Estimates for ideal, clean interfaces

## Cr(110)/KTaO₃(110) (cubic perovskite structure) interface
surrogate r2SCAN+rVV10 results
remark: this method failed a lab check: a work of adhesion's change between two substrates
reversible work per unit area to separate the interface into two free surfaces: 1.9 J/m²

## RuO₂(100) with a ScSi(010) overlayer
surrogate r2SCAN+rVV10 results
work per unit area to separate the interface into two free surfaces: 3.5 J/m²

## ScPdSb(110) with a RuSb₂(110) overlayer
surrogate r2SCAN+rVV10 results
work per unit area to separate the interface into two free surfaces: 1.6 J/m²

## NiAl(110)/MoN-terminated MoN(112̄0) (δ-MoN structure) interface
surrogate r2SCAN+rVV10 results
remark: this method has passed no lab check, and failed one on pairs that react
reversible work per unit area to separate the interface into two free surfaces: 2.8 J/m²